ML estimates:

Crystal & Space group & System & Functional & Remark & Result \\
\hline
C12H14BrCuN2 & P-1, #2 & Cu_N, under the most favorable growth conditions for the defect & ML-r²SCAN+rVV10 with HSE06 band edges & further charges may be stable & formation energy with Fermi level in mid gap 1.83 eV \\
TaW17MoS35 & Cm, #8 & S_Ta, under the most favorable growth conditions for the defect & ML-r²SCAN with HSE06 band edges & further charges may be stable & formation energy with Fermi level in mid gap 2.44 eV \\
SiS2 & P21/c, #14 & O_i, under the most favorable growth conditions for the defect & ML-r²SCAN with HSE06 band edges & further charges may be stable & formation energy with Fermi level in mid gap 1.60 eV \\
ZnSb2O6 & P42/mnm, #136 & N_O, under the most favorable growth conditions for the defect & ML-r²SCAN with HSE06 band edges & further charges may be stable & formation energy with Fermi level in mid gap 3.31 eV \\
AgZnSbO4 & P21/c, #14 & Ag_i, under the most favorable growth conditions for the defect & ML-r²SCAN with HSE06 band edges & further charges may be stable & formation energy with Fermi level in mid gap 1.11 eV \\
ordered Cd0.5Hg0.5S & P-4m2, #115 & S_i, under the most favorable growth conditions for the defect & ML-r²SCAN+rVV10 with HSE06 band edges & further charges may be stable & formation energy with Fermi level in mid gap 1.28 eV \\
TiO2 & Pbca, #61 & Ne_i & an ML model of the study of a defect (r²SCAN, against HSE06's band edges) & further charges may be stable & defect's formation energy in mid-gap, under the growth that favours it 2.34 eV \\
stibiocolumbite (NbSbO4) & - & Cl_O, under the most favorable growth conditions for the defect & ML-r²SCAN with HSE06 band edges & further charges may be stable & formation energy with Fermi level in mid gap 1.09 eV \\
AgCuHgSiSe4 & I-4, #82 & S_Se, under the most favorable growth conditions for the defect & ML-r²SCAN with HSE06 band edges & further charges may be stable & formation energy with Fermi level in mid gap 0.14 eV \\
AgLiHgSiS4 & I-4 & S vacancy, in the growth that favours it most & ML-r²SCAN with HSE06 band edges & further charges may be stable & formation energy with Fermi level in mid gap 1.55 eV \\
Ca3PbS4 & I-43m, #217 & N_S & an ML model of the study of a defect (r²SCAN, against HSE06's band edges, with one trapped carrier's self-interaction removed) & further charges may be stable & defect's formation energy in mid-gap, under the growth that favours it 2.29 eV \\
Hg4BeSe5 & I-4 & K on Hg's site, in the growth that favours it most & ML-r²SCAN+rVV10 with HSE06 band edges & further charges may be stable & formation energy with Fermi level in mid gap 1.38 eV \\